Surrogate-model predictions

Pt(001) on MoO2(100) (tugarinovite structure) / surrogate r²SCAN+rVV10 (remark: this method has passed no lab check, and failed one on pairs that react) / interfacial work of separation: 2.03 J m-2